Machine-learning estimates, not calculations

| Crystal | Space group | Case | Functional | Remark | Result |
|---|---|---|---|---|---|
| ZnTe (zinc telluride) | - | defect pair of interstitial beryllium and calcium on the zinc site | ML-HSE | - | association energy for Ca_{Zn}[0] + Be_{i}[0] -> (Ca_{Zn}-Be_{i})[0] (energy cost of separating the pair) 0.2 eV |
| wurtzite GaN | P63mc | Mn on Ga's site next to Y on Ga's site | ML-estimated HSE | shallow levels aren't counted | (0/-) charge transition level above the VBM 1.76 eV |
| rocksalt titanium carbide | - | carbon-vacancy-assisted migration of carbon-site arsenic | ML-estimated r²SCAN | - | migration barrier 4.36 eV |
| h-boron nitride | - | defect pair of interstitial cobalt and a missing boron atom | ML-predicted HSE | shallow levels aren't counted | (-/2-) charge transition level above the VBM 4.6 eV |
| zincblende GeSi | F-43m | defect pair of interstitial manganese and arsenic on the silicon site, an ordered alloy | estimated HSE | - | association energy for As_{Si}[+] + Mn_{i}[0] + e⁻ -> (As_{Si}-Mn_{i})[0] (energy cost of separating the pair) 0.34 eV |
| HfZrO4 (HZO) | Pc | defect pair of interstitial carbon and fluorine on the oxygen site, an ordered alloy | estimated HSE | shallow levels aren't counted | (3+/2+) charge transition level above the VBM 2.85 eV |
| cubic Sc2O3 | Ia-3 | Al on Sc's site next to Y on Sc's site | ML-HSE | - | association energy for Al_{Sc}[+] + Y_{Sc}[0] -> (Al_{Sc}-Y_{Sc})[+] (energy cost of separating the pair) 0.27 eV |
| α-quartz silica | - | oxygen-vacancy-assisted migration of oxygen-site arsenic, 1- charge state | ML-predicted r²SCAN | - | migration barrier 4.62 eV |